compound	symmetry	case	functional	lattice component of thermal diffusivity [mm²/s]
SrCa4Mg6Cd2Te13	C2/m	at 300 K	ML-r²SCAN+rVV10	0.82
monoclinic YLaGe2O7	C2, No. 5	at 300 K	ML-r²SCAN	1.39
CsY5S8	C2/m	at 300 K	ML-r²SCAN	1.40
tetragonal WCuBa2O6	I4/mmm, No. 139	at 300 K	ML-r²SCAN	1.99
tetragonal CrTiSbO6	P4_2nm, No. 102	at 300 K	ML-r²SCAN+U	7.5
rhombohedral B2S3O12	R-3, No. 148	at 300 K	ML-r²SCAN+U	1.23
NbBO4	I41/amd	at 300 K	ML-r²SCAN	14.5
monoclinic NiNaF6	P2_1/c, No. 14	at 300 K	ML-r²SCAN+U	0.53
monoclinic Al2Mg2BaN4	Cm, No. 8	at 300 K	ML-r²SCAN	5.1
triclinic Ca2SrGeS4	P1, No. 1	at 300 K	ML-r²SCAN	1.04
orthorhombic Pr2Ta2Si2PtCO8	Pmn2_1, No. 31	at 300 K	ML-r²SCAN	2.17
trigonal SnOS	P-3m1, No. 164	at 300 K	ML-r²SCAN	9.2
cubic VYF6	Fm-3m, No. 225	at 300 K	ML-r²SCAN+U	2.01
TaBO4	I41/amd	at 300 K	ML-r²SCAN	16.4
EuTi16Ge15O48	R3	at 300 K	ML-r²SCAN+U	1.13
triclinic Co2Na3Rb3As4	P1, No. 1	at 300 K	ML-r²SCAN	0.55
orthorhombic Hg4S3O3F2	I222, No. 23	at 300 K	ML-r²SCAN+U	0.337
monoclinic YS2	P2_1/c, No. 14	at 300 K	ML-r²SCAN	1.61
triclinic C12H20MgN2	P-1, No. 2	at 300 K	ML-r²SCAN	1.02
BaCuSnO3	Cmcm	at 300 K	ML-r²SCAN	1.37
cubic BaZn3Se4	P-43m, No. 215	at 300 K	ML-r²SCAN	1.48
SiBi2Te4	R-3m	at 300 K	ML-r²SCAN+rVV10	1.00
monoclinic PaMg2Tl3S6	C2/m, No. 12	at 300 K	ML-r²SCAN	0.60
trigonal PdScSbO6	P312, No. 149	at 300 K	ML-r²SCAN	6.9
rhombohedral CaMgS2O8	R-3, No. 148	at 300 K	ML-r²SCAN	0.89
CsFeMoO5	Pnma	at 300 K	ML-r²SCAN	0.57
rhombohedral Hg5Ca8Te13	R-3m, No. 166	at 300 K	ML-r²SCAN+rVV10	0.59
orthorhombic SnCa2Te3	Immm, No. 71	at 300 K	ML-r²SCAN+rVV10	2.19
tetragonal In2GeS	I-42d, No. 122	at 300 K	ML-r²SCAN+rVV10	5.9
Ba3MnTi2O9	P-3m1	at 300 K	ML-r²SCAN+U	2.64
hexagonal AgCe3SiS7	P6_3, No. 173	at 300 K	ML-r²SCAN	1.11
rhombohedral VTiIn2O6	R3, No. 146	at 300 K	ML-r²SCAN+U	2.93